Surrogate-model predictions for known or invented materials:

[ML-r2SCAN+rVV10] cerium ditelluride [P4/nmm]: formation enthalpy with spin-orbit coupling = -1.51 eV/atom
[ML-r2SCAN+rVV10 shifted to the HSE06 gap] Cs₂AcYbBi₂ [P4̄m2]: long-wavelength refractive-index anisotropy = 0.062
[ML-r2SCAN] Zr₈CdIn₃Cu₂Si₆ [Cmmm]: interband ε_2 at 1.25 eV = 26.6
[ML-r2SCAN+rVV10 and r2SCAN] lanthanum copper oxyselenide [P2₁/c]: effective LO phonon energy ħω_LO = 34.9 meV
[ML-r2SCAN] TiVNi₄Ru₆W₈ [R3]: R(450 nm) = 60.4 %
[ML-r2SCAN] Zr₂Co₂Al [Immm]: total DOS at the Fermi energy = 0.69 per eV per atom
[ML-r2SCAN shifted to the HSE06 gap] Ba₂SrB₆O₁₂ [R3̄c]: Abbe value = 67
[ML-r2SCAN] Cu₂MgPbS₄ [I4̄2m]: specific heat c_v at 298 K = 0.374 J g⁻¹ K⁻¹
[ML-r2SCAN+rVV10] Ba₂ScGaTe₅ [P1]: energy offset of the second conduction band from the first = 0.39 eV
[ML-r2SCAN] Y₆As₂S₃ [C2/m]: elastic stiffness C44 = 60.1 GPa
[ML-r2SCAN] Nd₅Pt₂Zr [P6₃/m]: mass per unit volume = 8.80 g cm⁻³
[ML-r2SCAN] Y6Mg2Al14Pd7 [Fm-3m]: solar absorptance at zero transmittance = 43.3 %
[ML-r2SCAN] La15In2Ni10Ag3 [Cmmm]: interband ε_2 at 0.75 eV = 39.0
[ML-r2SCAN] NbRuIrAu [Pmmm]: bulk modulus = 273 GPa
[ML-r2SCAN] Mg₄Sb₂B [I4/mmm]: mass per unit volume = 3.82 g cm⁻³
[ML-r2SCAN and r2SCAN+rVV10] InGaSeS [Cmce]: ionic contribution to the dielectric constant = 4.39